# Surrogate-model predictions for possibly hypothetical materials (not simulated directly)

At the ML-r2SCAN+U and HSE06 level, ScTi2O5 (space group Cc, No. 9) shows a static dielectric constant of 23.3.
At the ML-r2SCAN and r2SCAN+rVV10 level, Fe4Te3Se (space group Cmm2, No. 35) shows a static dielectric constant of 13.5.
At the ML-PBE0 level, BaO3 (space group Aea2, No. 41) shows a static dielectric constant of 9.9.
According to ML-r²SCAN, Ra2SrWO6 (space group C2/m, No. 12) has a static dielectric constant of 27.8.
At the ML-r2SCAN and HSE06 level, NpNi4Ge2Mo2O19 (space group P-1, No. 2) shows a static dielectric constant of 10.3.
According to ML-r2SCAN and r2SCAN+rVV10, Li3Tl3NF15 (space group C2/c) has a static dielectric constant of 8.1.
According to ML-r2SCANh, Mg4TeSe3 (space group P-43m, No. 215) has a static dielectric constant of 6.8.
At the ML-r²SCAN level, Rb2AlH4F (space group P4/mmm) shows a static dielectric constant of 6.9.
At the ML-r²SCAN level, Ba3Sn2O7 (space group I4/mmm, No. 139) shows a static dielectric constant of 17.4.
At the ML-r²SCAN level, TlInO2F2 (space group P4/nmm, No. 129) shows a static dielectric constant of 15.9.
According to ML-r2SCAN+U and PBEsol+U, La3Gd3Sc5Au5O24 (space group P-1, No. 2) has a static dielectric constant of 20.9.
At the ML-r2SCAN+U, with HSE06's ε∞ level, GaV3O9 (space group C2/c) shows a static dielectric constant of 9.1.